formula	space group	method	result
triclinic C₁₁H₆FN₄O₃Re	P1̄	ML-r2SCAN+rVV10 shifted to the HSE06 gap	refractive index at long wavelengths 2.0
tetragonal Cs₃CaF₅	I4/mcm	ML-r2SCAN+SOC	conduction spin splitting coefficient α 0.000 eV Å